# Neural-network predictions for possibly hypothetical materials

Formula & Symmetry & Theory & Electron effective mass in the ab plane [m_e] \\
\hline
SrAlSiH & P3m1 & ML-DFT (r2SCAN) & 0.31 \\